Estimates, from a fitted model

Furthermore, NaH8C3S3N5 exhibits an ML-estimated energy gap of 3.4 eV.
Furthermore, Cu2Zn0.26Co0.74SnS4 (I-4) exhibits an ML-estimated lattice parameter a of 5.69 ångströms.
Furthermore, Ca2CoMoO6 exhibits an ML-estimated formation enthalpy of -2.53 eV/atom.
Furthermore, CaZrS2.2O0.8 (Pnma, no. 62) exhibits an ML-estimated energy gap of 2.4 eV.
Furthermore, BrORu exhibits an ML-estimated energy gap of 1.1 eV.
Furthermore, Lu0.6Tm0.4 exhibits an ML-estimated coefficient of linear thermal expansion of 10.3 10⁻⁶/K.
Furthermore, KP4S6Cl [P6/mmm] exhibits an ML-estimated lattice constant c of 9.89 Å.
Furthermore, CdO4SiSr (Ama2, no. 40) exhibits an ML-estimated energy gap of 5.6 eV.
Furthermore, Cr3CsFeO11 exhibits an ML-estimated total thermal conductivity of 1.7 W/(m K).
Furthermore, As2Cl4CuGa exhibits an ML-estimated mean atomic volume of 25.8 Å³.